monoclinic Nb2Al3V2Fe5Co4 (Pm, #6) was studied in ML-r2SCAN, where its spin polarization at the Fermi level equals 15 %.
Within ML-r2SCAN, Zn2CuF6 (Cmce) (at 300 K) is found to have a 100 × κ_C/(κ_P + κ_C) of 17.4.
Within ML-r²SCAN+U, rhombohedral Ga2AlCoO6 (R3, #146) is found to have a Debye characteristic temperature from the first moment of the phonon spectrum of 840 K.
monoclinic K2Fr3FeO4 (P21/c, #14) was studied in ML-r²SCAN+U, where its d ln μ/d ln V of the magnetic moment μ equals 0.02.